Estimates, from a fitted model

For each compound: ML-estimated cell parameter a [Å]; ML-estimated highest zone-center phonon frequency [wavenumbers]; ML-estimated coefficient of thermal conductivity [W/(cm K)]
Bi2FeLa6 (P-62m): 9.34 144 0.0087
HoKI4 (Fd-3m): 10.76 158 0.0057
GaAgHg2S4 (I-42m): 5.876 355 0.0071
CsAl0.4Yb0.6O2 (R-3m): 6.154 701 0.0208
Sr(GaSi)2 (I4/mmm): 4.206 362 0.059
V2LuYSe8 (I4_1/amd): 9.04 342 0.0166
EuV4Cd3O12 (Im-3): 9.03 739 0.0254
Rb3TeF (Pm-3m): 5.472 176 0.0083